Estimates, from a fitted model

# ML-estimated highest phonon frequency [cm⁻¹]
Cr8CuMg3S16: 401
LaB2Pd2C: 1130
Gd2MnTiO6: 702
Dy2Au5F21 (dysprosium gold fluoride): 637
Sm2Zn6Ge2.91Si0.09: 253
Bi16AsI3O25: 698
Dy2Se3: 210
SbN0.05Br4.95: 368
Tb3CoAs5O16: 916
Sr2MgTeO6: 789
TaGe3HO9 (P-6c2): 1515
Ho2GaP2 (holmium gallium phosphide): 331
Gd0.98Ho0.02H1.9 (gadolinium holmium hydride): 1118
Pr4In3H16Se4N4: 2122
RbTeC2: 1803
In2NiSe4 (indium nickel selenide): 265